Machine-learning estimates, not calculations

* CaCd2P2(10-11) with an In(110) overlayer: ML-r²SCAN+rVV10 (remark: this method failed a lab check: work of separation) work of separation per unit area 0.8 J/m^2
* Pm-3m Pd3Sn(111) on P63/mmc Tc(10-11): ML-r²SCAN+rVV10 work of separation per unit area 4.3 J/m^2
* Ta2N(11-2-1) with a FeNi(001) overlayer: ML-r²SCAN+rVV10 work of separation per unit area 4.3 J/m^2
* ZnV2O6(001) with a NaYS2(0001) overlayer: ML-r²SCAN+rVV10 work of separation per unit area 0.4 J/m^2
* ScSb(100) with a BaAg5(0001) overlayer: ML-r²SCAN+rVV10 work of separation per unit area 1.3 J/m^2
* AlInP2(001) [zincblende (100)] with an Ag(100) overlayer: ML-r²SCAN+rVV10 (remark: this method failed a lab check: work of separation) work of separation per unit area 1.3 J/m^2
* NbIr(110) with a NiSi2(111) overlayer: ML-r²SCAN+rVV10 work of separation per unit area 3.9 J/m^2
* CuSe2(010) with a Cr5B3(001) overlayer: ML-r²SCAN+rVV10 work of separation per unit area 3.9 J/m^2
* P-3m1 TiTe2(0001) on P-31m Li2ZrF6(10-10): ML-r²SCAN+rVV10 (remark: this method failed a lab check: work of separation) work of separation per unit area 0.2 J/m^2
* LiO(11-20) with a RbI(110) overlayer: ML-r²SCAN+rVV10 work of separation per unit area 0.6 J/m^2
* tetragonal GeO2(100) with a BeO2H2(011) overlayer: ML-r²SCAN+rVV10 work of separation per unit area 1.1 J/m^2
* Ta(110) with a W2C(101) overlayer: ML-r²SCAN+rVV10 work of separation per unit area 5.3 J/m^2